These calculated values have been blurred a little, so none is exact

Si (elemental silicon), Bi_Si-Ga_Si pair by approximate HSE06 => binding energy (positive if they attract) (Fermi level at the conduction band's bottom) 0.69 eV
GaN (gallium mononitride), C_N-O_N pair by approximate HSE06 => transition level above valence band (+1/0) 0.1 eV
monoclinic hafnium(IV) oxide (P2₁/c, no. 14), Sc_Hf-W_Hf pair by approximate HSE06 => binding energy (positive if they attract) (between neutral defects) 3.58 eV
α-quartz silicon(IV) oxide (P3₂21, no. 154), Ge_Si-P_Si pair by approximate HSE06 (remark: the host may rearrange around Ge_Si–P_Si(-1)) => binding energy (positive if they attract) (Fermi level at the conduction band's bottom) 0.5 eV
HfZrO4 (Pc), Al on Hf's site next to Ta on Hf's site, an ordered alloy by approximate HSE06 => transition level above valence band (0/-1) 4.7 eV
GeO₂ (germanium(IV) oxide) (P4₂/mnm, no. 136), interstitial H (Hᵢ) diffusion, rutile, q = +1 by approximate r²SCAN => migration barrier (along [0 0 1]) 0.54 eV
4H-SiC (P63mc), F on C's site next to a vacancy of Si by approximate HSE06 => transition level above valence band (0/-1) 1.74 eV
GaAs (gallium monoarsenide), Se_As-V_As pair by approximate HSE06 (remark: the host may rearrange around Se_As–v_As(0); Se_As–v_As(-2) can rearrange into a lower defect; Se_As–v_As can rearrange into a lower defect) => transition level above valence band (0/-2) 0.94 eV
α-aluminum(III) oxide, F_O-La_Al pair by approximate HSE06 => binding energy (positive if they attract) (between neutral defects) 1.05 eV
β-Ga2O3 (C2/m), C on O's site next to Ca on Ga's site by approximate HSE06 (remark: the host may rearrange around C_O–Ca_Ga(+1); the host may rearrange around C_O(+2)) => binding energy (positive if they attract) (C_O(+2) + Ca_Ga(-1) → C_O–Ca_Ga(+1)) 1.14 eV
zircon-type hafnium(IV) silicate, B_Si-V_O pair by approximate HSE06 => binding energy (positive if they attract) (B_Si(-1) + v_O(0) → B_Si–v_O(-1)) -0.84 eV
InGaZnO₄ (indium gallium zinc oxide) (P2/m, no. 10), Ga_Zn-N_O pair, an ordered alloy by approximate HSE06 => binding energy (positive if they attract) (Fermi level at the conduction band's bottom) 0.76 eV
2H-tungsten(IV) selenide, Re_W-V_W pair by approximate HSE06 (remark: the donor level of Re_W is probably too deep) => binding energy (positive if they attract) (Fermi level at mid-gap) 0.62 eV
monoclinic zirconium(IV) oxide (P2₁/c, no. 14), La_Zr by approximate HSE06 (remark: the host may rearrange around La_Zr(+1)) => transition level below conduction band (+1/0) 5.03 eV